# Predictions of a model fitted to DFT for real and hypothetical materials (not calculations)

ML-r²SCAN run on In3Ni3Ga2 [Pnma], neutral Ga vacancy, Ga-rich finished: formation energy = 1.28 eV